At the ML-r2SCAN level, KAl6CrTe2Rh2S12 (#2) shows a shear modulus G of 21.8 GPa.
At the ML-r2SCAN level, Ca3CdO4 (#65) shows a static dielectric constant κ of 14.7.
At the ML-r2SCAN+rVV10 level, NiAl(110) on a Ta2B(101) (CuAl2 structure) substrate (remark: this method failed a lab check) shows an interfacial cleavage energy of 3.88 J/m^2.
According to ML-RPBE, a (110)-oriented surface of AuHg2 (#63) has an adsorption energy of atomic hydrogen at the GGA-RPBE level of 0.52 eV.
At the ML-r2SCAN+rVV10 with HSE06 band edges level, monoclinic BiSe2(10-1) on hexagonal GaN(11-20), lattice match 2 shows a valence band offset Ev(BiSe2) − Ev(GaN) of 1.14 eV.
According to ML-r2SCAN+rVV10, Sr2AsH (#14) has an electron band mass of 0.85 m₀.
According to ML-HSE06, a (110)-oriented surface of Al2Te3 (#44) (from the bulk band edges) has an ionization energy of 5.70 eV.
At the ML-r2SCAN level, a dilute Cu solute in Zr (P63/mmc) shows an enthalpy of dissolution of the solute from its elemental form of 0.58 eV.
At the ML-r2SCAN+rVV10 level, K2AgP (#63) shows an electron band mass of 0.39 m₀.
At the ML-r2SCAN+rVV10 with HSE06 band edges level, nitrogen at the sulfur position (NS) in ordered CdSe0.25S0.75 (#31) (remark: further charges may be stable) shows a (0/1-) charge transition level above the VBM of 0.52 eV.
According to ML-r2SCAN, the (10-10) surface of CuAs2S3 (P63/mmc) has a specific surface energy of 0.15 J/m^2.
At the ML-PBEsol level, Sc5NbC4 (#12) shows a formation energy of -0.60 eV/atom.